# ML estimates (not simulated directly)

ML-DFT (r2SCAN) gives Hf3Y5N8 (space group R-3m) a B of 210 GPa.